Formula; Symmetry; Theory; Speed of longitudinal sound waves [km s⁻¹]
NiPtCu2; R3m; ML-DFT-r2SCAN; 4.80
Zr24Co3CuBi11Pt; P21/m, No. 11; ML-DFT-r2SCAN; 4.38